The numbers that follow are not calculations or measurements: all are machine-learned estimates of what the specified method would give. Some random noise has been added.

The ML-estimated r²SCAN functional places the solute segregation energy (energy with the dopant at its preferred interface site less that with it in the semiconductor) for the Ru₂Si/Ge(110) heterointerface hosting the P_Ge substitutional defect (remark: an idealized interface) at -1.8 eV.
Checked the ML-estimated r²SCAN segregation energy (best interface site versus semiconductor bulk, negative values favour pile-up) for a single Ru interstitial in the interfacial region of YCu₅ (relaxed from COD 2106139)/Si(110) (remark: an idealized interface) and got about -2.7 eV.
Within ML-estimated HSE06, the pairing energy (neutral defects, isolated defects minus complex) for an interstitial H atom next to an interstitial vanadium atom in Ga1 Sb1 comes to about 1.97 eV.
The ML-estimated r²SCAN+rVV10 value of the film-substrate work of separation (including relaxation, with the impurity remaining on the surface where it is more stable) for Nb(110) bonded to Ru-terminated caesium chloride-structured RuSi(111) with Cl at a coverage of 0.20 ML in between (remark: this method has passed no lab check, and failed one on pairs that react) is 2.39 J/m2.
Property: association energy (> 0 is attractive) for neutral defects; system: the Ta–S complex (Ta_{Ge}–S_{i}) in Ge; ML-estimated HSE06 value: about 2.1 eV.
According to ML-estimated HSE06, the E_bind (neutral defects, positive = bound) for the Mn_Ge–Al_Ge pair in zinc-blende SiGe (ordered alloy structure) equals about 0.6 eV.
The ML-estimated r²SCAN functional places the work of separation (relaxed, with the impurity staying on whichever surface gives the lower energy) for an interface holding 13.6 atoms of Cl per square nanometre between Al₃Sc(111) and Ti-terminated aluminium diboride-structured TiB₂(0001) (remark: not checked against measurements) at 0.45 J/m2.
What does ML-estimated r²SCAN give for the relaxed interfacial work of separation of Ir(111) bonded to B-terminated aluminium diboride-structured VB₂(0001) with 11.1 Cl atoms per square nanometre in between (remark: not checked against measurements)? 0.62 J/m2.
ML-estimated r²SCAN solute segregation energy (energy with the dopant at its preferred interface site less that with it in the semiconductor) for a single H interstitial at the interface of Si(001) with an overlayer of amorphous Al₀.₆Ti₀.₄O₁.₇ (remark: an idealized interface; a learned potential made the glass): -0.79 eV.
Based on ML-estimated r²SCAN+rVV10, the work of separation for Cu(111) bonded to tugarinovite-structured MoO₂(1̄01) with a sheet density of 9.9e14 O atoms per cm² in between (remark: this method has passed no lab check, and failed one on pairs that react) is estimated at 2.67 J/m2.
Question: For a single Mn interstitial located at the Si(111)/NbGe₂ boundary (remark: an idealized interface), what is the energy of segregation (dopant at the optimal interface site minus dopant in the semiconductor) in ML-estimated r²SCAN? Answer: -2.24 eV.
According to ML-estimated HSE06, the association energy for neutral pair from neutral constituents (positive if bound) for Ni in an interstitial position neighboring a N substitutional (Niᵢ–N_Si) in diamond cubic silicon equals 1.17 eV.
The value we adopt for the ML-estimated r²SCAN interfacial dopant segregation energy of Sb on Si(111) with a single Cl interstitial at the interface (remark: an idealized interface) is -4.1 eV.
The predicted binding energy for neutral defects (positive = bound) for the complex formed by a tungsten dopant on a germanium site and a zinc interstitial in zinc blende SiGe (F-43m, No. 216, an ordered alloy), using ML-estimated HSE06, is 1.7 eV.
The entry for the C_i defect at the Sc/Ge(001) interface (remark: an idealized interface) records the ML-estimated r²SCAN best-site segregation energy (interface minus semiconductor interior) as -2.8 eV.
Evaluating the binding energy Eb for neutral defects (energy cost of separating the pair) for Cl_Ge–Ta_Ge in diamond-cubic germanium (Fd-3m) with ML-estimated HSE06 gives 2.1 eV.
Estimated association energy (neutral pair from neutral constituents, positive if bound) for scandium replacing silicon complexed with platinum in an interstitial position in alpha-quartz silicon(IV) oxide (ML-estimated HSE06): 6.00 eV.
At the ML-estimated HSE06 level, the binding energy (positive if they attract) (between neutral defects) for the Mn_{i}–Au_{i} complex in bixbyite In2O3 (Ia-3, No. 206) is 1.2 eV.
